Machine-learning estimates, not calculations

1. monoclinic ZrO2, substitutional Sc on the Zr sublattice beside Cd at a Zr site: estimated HSE06 fixed-charge binding energy for Cd_Zr(+1) + Sc_Zr(0) → Cd_Zr–Sc_Zr(+1) 0.78 eV
2. cubic Sc2O3 (space group Ia-3), I at an O site paired with a N atom occupying an O site: surrogate HSE06 (remark: shallow levels aren't counted) (+3/+2) level measured from the valence band maximum 1.53 eV
3. Hf0.5Zr0.5O2 in hafnia's polar orthorhombic form, with Hf and Zr in alternate (001) planes, B at a Hf site paired with Ge on the Hf site: ML-HSE06 stabilization energy of the pair in B_Hf(+1) + Ge_Hf(+1) → B_Hf–Ge_Hf(+2) 0.71 eV
4. α-quartz SiO2, N on O's site next to interstitial O: surrogate HSE06 binding energy evaluated at the valence band's top 1.85 eV
5. MgO, substitutional Sr on the Mg sublattice diffusing with a Mg vacancy [-2], rock-salt: ML-predicted r2SCAN long-range migration barrier 2.45 eV
6. θ-Al2O3, Se on O's site next to interstitial C: surrogate HSE06 (remark: shallow levels aren't counted) transition level above valence band (+1/0) 3.24 eV
7. α-GaN, complex of an Ag atom occupying a Ga site and As on the N site: surrogate HSE06 binding energy with pair and constituents neutral 1.29 eV
8. Si2N2O (space group Cmc21), Fe interstitial in the +1 charge state, orthorhombic: ML-predicted r2SCAN diffusion barrier 0.47 eV
9. monoclinic HfO2, complex of substitutional Lu on the Hf site and substitutional N on the O site at nearest-neighbour separation: ML-HSE06 binding energy evaluated at the host's own trapped hole's level 1 eV
10. Si (space group Fd-3m), Lu migration by the vacancy mechanism, diamond-cubic, on Si's site, paired with a vacancy of Si, charge -1: ML-r2SCAN energy barrier for diffusion (excluding formation) 2.51 eV
11. CaF2 (space group Fm-3m), Y-on-Ca substitution and Al on the Ca sublattice on neighbouring sites: ML-HSE06 (remark: shallow levels aren't counted) ε(0/-2) referenced to the valence band edge 9.17 eV
12. 4H-SiC, Ru on interstitial sites in charge state +1: ML-estimated r2SCAN hopping barrier for long-range diffusion 1.98 eV
13. β-Ga2O3, As_O-Ca_Ga complex: ML-predicted HSE06 (remark: shallow levels aren't counted) transition level above valence band (+2/+1) 2.27 eV
14. wurtzite AlN (space group P63mc), O_N-Ta_Al complex: ML-HSE06 (remark: shallow levels aren't counted) ε(+2/+1) above the valence band maximum 3.27 eV
15. C (space group Fd-3m), nearest-neighbour configuration of one Be atom in place of a host C atom and Be on the C sublattice: estimated HSE06 neutral binding energy 4.23 eV
16. bulk 2H-WS2, F on the S site next to Ta in place of one W atom: surrogate HSE06 binding energy in the neutral charge state 1.65 eV
17. ZrSiO4 (space group I41/amd), interstitial C carrying total charge +2, zircon-type: surrogate HSE06 migration energy 1.79 eV
18. bixbyite In2O3, complex of a single Co interstitial and Ti substituting for In at nearest-neighbour separation: ML-predicted HSE06 pair binding energy at total charge +2 -0.24 eV
19. wurtzite ZnO, Si_O substitutional defect and Sb substituting for Zn side by side: estimated HSE06 binding energy, neutral complex from neutral partners 1.12 eV
20. HfSiO4 (space group I41/amd), nearest-neighbor pair of selenium in place of one oxygen atom and gallium in place of one hafnium atom: surrogate HSE06 (remark: shallow levels aren't counted) transition level for -1/-3 relative to the VBM 6.52 eV
21. bromellite (BeO), first-neighbour pair formed by one Ca atom in place of a host Be atom and Ti occupying one Be site: ML-HSE06 binding energy (positive if they attract) (Ca_Be(0) + Ti_Be(0) → Ca_Be–Ti_Be(0)) 0.37 eV
22. ZnSe (space group F-43m), 0 state of Si on the Zn site paired with a Zn vacancy, zinc-blende: ML-estimated HSE06 energy barrier for diffusion (excluding formation) 2 eV
23. anatase TiO2, La atom occupying a Ti site paired with Sc substituting for Ti: ML-estimated HSE06 (remark: shallow levels aren't counted) E_C − ε(0/-2) 2.44 eV
24. BAs, Pt_i(+2), zinc-blende: estimated r2SCAN migration energy 1.78 eV